Surrogate-model predictions

3C-SiC (F-43m), H interstitial and S on the C sublattice on neighbouring sites
functional: ML-HSE06
pair binding energy at total charge +3: -0.88 eV

wurtzite GaN, Be at a Ga site paired with a Lu_Ga substitution
functional: ML-HSE06
equilibrium binding energy at the conduction band's bottom: 0.17 eV

ferroelectric orthorhombic HfO2, Cr_i defect and Mg at a site normally held by Hf on neighbouring sites
functional: ML-HSE06
binding energy (Fermi level at mid-gap): 1.57 eV